crystal; symmetry; method; result
Hf12Ga4CoIr; P4mm; ML-DFT-r2SCAN; ω_p 2.69 eV
La2ZrN3; Immm; ML-r2SCAN, from the Fermi surface; average Drude plasma frequency 3.90 eV
Ti2OSe2; P6_3/m; ML-r2SCAN+rVV10; ω_p 1.30 eV
Ba4Rh3Zn2; P-4; ML-DFT-r2SCAN; ω_p 2.02 eV